Learned estimates of DFT results.

[ML-r2SCAN] Al6Ga8Hf3Y2 [R-3m, rhombohedral]: bulk resistivity at room temperature = 26 μΩ cm
[ML-r2SCAN] Re9Zr16C3N4 [P1, triclinic]: bulk resistivity at room temperature = 114 μΩ cm
[ML-r2SCAN] Hf2HgYN2 [P63/mmc, hexagonal]: bulk resistivity at room temperature = 30 μΩ cm
[ML-PBEsol] Sn2Zn2Ca3 [Pbcm, orthorhombic]: bulk resistivity at room temperature = 97 μΩ cm